Estimates for ideal, clean interfaces

tetragonal W₂B (101) with a cubic Yb (111) overlayer
functional: ML-estimated r2SCAN+rVV10
work of separation W_sep: 2.8 J m⁻²

orthorhombic OsP₂ (101) with a tetragonal TmOI (001) overlayer
functional: ML-estimated r2SCAN+rVV10
work of separation W_sep: 0.4 J m⁻²